1. BaBiS6Ta (space group P42nm): ML-DFT (r2SCAN) predicted band gap 0.6 eV
2. BCo4La (space group P6/mmm): ML-DFT-PBEsol predicted band gap 0.0 eV
3. BaRh3Si2 (space group P6/mmm): ML-DFT (r2SCAN) predicted band gap 0.0 eV
4. CrF6PbRb (space group P3): ML-r2SCAN+U predicted band gap 4.0 eV